crystal & space group & case & functional & remark & result \\
\hline
MnRuIrSi & F-43m & (331) surface & ML-r²SCAN & - & surface energy per unit area 2.41 J/m^2 \\
monoclinic Pb3TeO6 (021) surface & #12 & from the bulk band edges & ML-r²SCAN & - & ionization energy 5.37 eV \\
monoclinic IrFeAs4 (110) surface & #10 & - & ML-r²SCAN & - & E_vac − EF 4.97 eV \\
TiN(001) bonded to MgSiN2(100) & - & - & ML-r2SCAN+rVV10 & this method failed a lab check & W_sep 1.60 J/m^2 \\
orthorhombic Hf2Ba3O7 (010) surface & #42 & from the bulk band edges & ML-r²SCAN & - & ionization energy 3.91 eV \\
orthorhombic ScSi(010) on a trigonal ZrS2(0001) substrate & - & - & ML-r2SCAN+rVV10 & this method failed a lab check & W_sep 1.34 J/m^2 \\
hexagonal GaHoPO & #194 & - & ML-r²SCAN & - & bulk modulus B 108 GPa \\
orthorhombic CuPt3La2 & #69 & - & ML-r²SCAN & - & ħω_p 3.16 eV \\